Output of a DFT surrogate for possibly hypothetical materials (not simulated directly).

## amorphous Zr58La26Nb16 oxide
ML-r²SCAN+rVV10 results
remark: a learned potential made the glass
elastic modulus: 111 GPa

## Al20Li4O31 (space group R3), O self-interstitial (O_{i})
ML-r²SCAN with HSE06 band edges results
remark: further charges may be stable
(+/0) defect level above the top of the valence band: 0.50 eV

## W(110) on Ga2O3(11−20) (corundum structure)
ML-r²SCAN+rVV10 results
remark: this method failed a lab check
interfacial cleavage energy: 2.73 J/m2

## Cd2Ga3Ge3P3Se5 (space group P-6m2)
ML-DFT-HSE06 results
estimated electronic band gap: 1.05 eV

## F5O2Y3 (space group Pnma)
ML-DFT-r2SCAN results
conduction-band effective mass: 1.02 m_0

## cubic YP(100) on top of rhombohedral FeBO3(10-14)
ML-r²SCAN+rVV10 with HSE06 band edges results
remark: this method failed a lab check
electron Schottky barrier: 0.94 eV

## GaNi11 (space group P-3m1)
ML-DFT-r2SCAN results
estimated electronic band gap: 0.00 eV

## Ag3Au (space group Pm-3m), (111) face
ML-RPBE results
CH3 adsorption energy (RPBE): 1.41 eV